Estimates for ideal, clean interfaces

According to ML-r²SCAN+rVV10, Mg3NF3(100) [Pm-3m] with a TbAs(100) [Fm-3m] overlayer (remark: this method failed a lab check: work of separation) has a work of interfacial separation of 1.17 J/m^2.